Neither calculated nor measured, every value below is a machine-learned model's estimate of what the named method would find. Some random noise has been added.

The value we adopt for the surrogate HSE06 hybrid DFT pairing energy for neutral defects (positive = bound) of La on Si's site next to interstitial S in beta-Si3N4 (P63/m) is about 2.07 eV.
What does surrogate HSE06 hybrid DFT give for the binding energy (positive if they attract) (between neutral defects) of interstitial Au next to interstitial C in rutile GeO2 (P42/mnm)? 1.15 eV.
Estimated binding energy (> 0 is attractive) for neutral defects for a S interstitial complexed with a N interstitial (S<sub>i</sub>–N<sub>i</sub>) in HfSiO<sub>4</sub> (I4<sub>1</sub>/amd) (surrogate HSE06 hybrid DFT): 2.8 eV.
When a vacant C site adjacent to Sb at the Si position in 3C-SiC is treated with surrogate HSE06 hybrid DFT, the association energy for neutral defects (isolated defects minus complex) is 2.90 eV.
Modelling a pair made of the zinc vacancy and rhenium incorporated on the zinc sublattice in ZnO (zinc(II) oxide) with surrogate HSE06 hybrid DFT, one finds that the binding energy (positive if they attract) (between neutral defects) is 3.7 eV.
Next is a defect pair of a N vacancy and a W interstitial defect in cubic boron nitride (F-43m, #216), where surrogate HSE06 hybrid DFT puts the complex binding energy (neutral pair from neutral constituents, energy released on pairing) at 6.9 eV.
The short answer is that the surrogate HSE06 hybrid DFT pair binding energy (positive if bound) for neutral pair from neutral constituents for the complex formed by a substitutional antimony impurity at the carbon site and a copper interstitial defect in 4H-CSi (P6₃mc) is 0.00 eV.
The surrogate HSE06 hybrid DFT prediction for the pair binding energy (neutral pair from neutral constituents, positive means attraction) of Bi on F's site next to interstitial Na in CaF2 (Fm-3m) is 4.1 eV.
The binding energy E_b (neutral defects, positive = bound) for a complex of a substitutional Sb impurity at the O site and a substitutional Hf impurity at the Be site in wurtzite BeO, according to surrogate HSE06 hybrid DFT, is 3.2 eV.
Density functional theory with surrogate HSE06 hybrid DFT puts the binding energy (neutral pair from neutral constituents, energy released on pairing) for a complex of N on the O site and Ta on the In site in bixbyite In2O3 at 2.80 eV.
The table lists the surrogate HSE06 hybrid DFT binding energy E_b (neutral pair from neutral constituents, energy cost of separating the pair) for the Zr_i–Pd_Mo pair in molybdenite (molybdenum disulphide) (P6_3/mmc, No. 194) as 2.4 eV.
In surrogate HSE06 hybrid DFT, the pair binding energy for neutral defects (positive means attraction) associated with Mo on In's site next to Te on O's site in bixbyite In2O3 (Ia-3) is 0.50 eV.
With surrogate HSE06 hybrid DFT, the binding energy Eb (positive if bound) for neutral defects for the hydrogen-titanium pair (H_{i}–Ti_{i}) in β-trisilicon tetranitride is 2.3 eV.
The surrogate HSE06 hybrid DFT data give the binding energy of the complex (neutral defects, energy released on pairing) for a nearest-neighbor N_F–Zr_Ca pair in calcium fluoride (Fm-3m) as about 5.8 eV.
Using surrogate HSE06 hybrid DFT, we find that the binding energy (neutral pair relative to its separate neutral parts, positive if bound) for a complex of one Ga atom in place of a host W atom and the Ag adatom at nearest-neighbour separation in ML WS$_2$ is 2.0 eV.
System: a pair of adjacent defects in ML MoS$_2$ comprising a single Nb adatom and the Bi_S substitutional defect; functional: surrogate HSE06 hybrid DFT; complex binding energy (sum of the two neutral formation energies minus that of the neutral pair): 0.2 eV.
